* Mg₄Ni₂Sn₅ (space group P2/m), Sn vacancy migration, path: the easiest: ML-r2SCAN on a learned potential's paths diffusion barrier 0.50 eV
* In2SnTe (space group I-42d), Ni on In's site: an ML model of the study of a defect (r2SCAN+rVV10, against HSE06's band edges) (remark: further charges may be stable) defect formation energy at mid-gap under the most favorable growth conditions 2.21 eV
* KCoPt₂O₆ (space group P-31m): ML-HSE06 hybrid DFT ion-clamped dielectric constant 4.60
* In0.1875Al0.0625Ga0.75As/Al0.25Ga0.75As0.5625Sb0.4375 on GaAs0.6875Sb0.3125(001): ML-HSE06+SOC (remark: this method failed a lab check) band offset VBM(In₀.₁₈₇₅Al₀.₀₆₂₅Ga₀.₇₅As) − VBM(Al₀.₂₅Ga₀.₇₅As₀.₅₆₂₅Sb₀.₄₃₇₅) -0.30 eV
* Cs4RaV6O18 (space group R3): ML-r2SCAN meta-GGA estimated band gap E_g 3.50 eV
* Zn₅Te₄ (111) surface (space group I-42m): ML-r2SCAN meta-GGA specific surface energy 0.36 J/m^2
* Rh (space group P6₃/mmc), single cobalt impurity atom: ML-r2SCAN meta-GGA solution energy relative to the elemental solute 0.04 eV
* TaTeBr₃ (space group P2/c): ML-r2SCAN+rVV10 conduction-band effective mass 1.66 mₑ